crystal & space group & case & theory & remark & trap level E$_{t}$ − E$_{v}$ (1−/0) [eV] \\
\hline
MgCdSn$_{2}$As$_{4}$ & I$\bar{4}$ & O-on-As substitution & ML-HSE06 & further charges may be stable & 0.57 \\